1. a-Hf0.77Al0.23O0.547N0.892: ML-r2SCAN+rVV10 (remark: a learned potential made the glass) mass per unit volume 9.0 g/cm3
2. Mn3La6Ca2Si12(2 0 -1) surface (No. 12): ML-RPBE Cl adsorption energy (RPBE) -2.2 eV
3. VFe/H-terminated diamond (111): ML-r2SCAN meta-GGA interface energy 2.3 J/m^2
4. Al3Fe5 (No. 123), neutral Al vacancy (V_{Al}), Al-rich: ML-r2SCAN meta-GGA energy of formation 1.9 eV